Machine-learning estimates, not calculations

According to ML-predicted HSE06, P on Al's site next to interstitial Co in alpha-Al2O3 (remark: shallow levels aren't counted) has a ε(+1/-1) − E_V of 5.43 eV.